Formula, Symmetry, System, Functional, Remark, Result
C6H15NO4, #147, -, ML-HSE06, without LO-TO splitting, highest-frequency Γ mode without LO–TO splitting 3327 cm⁻¹
ZrCuPdPbO6, #14, -, ML-r2SCAN, -, electronic contribution to the dielectric constant from r2SCAN 7.89
Sr7Ge(BO3)6, R-3, "neutral Ge vacancy, Ge-rich", ML-r2SCAN, -, defect formation energy 10.10 eV
amorphous Ge74Te20La6 oxide, -, -, ML-r2SCAN+rVV10, a learned potential made the glass, mass density 4.46 g cm⁻³
LaRh3Si2, P6/mmm, -, ML-r2SCAN, -, formation enthalpy -1.07 eV/atom
Ti5CaIr6, #31, -, ML-r2SCAN, -, predicted E_g 0.00 eV
Ge13P8Se79 glass (at.%), -, -, ML-r2SCAN+rVV10, a learned potential made the glass, E 13.2 GPa
film of copper(001) on lithium gallate (100), -, -, ML-r2SCAN+rVV10 with HSE06 band edges, -, electron injection barrier 1.84 eV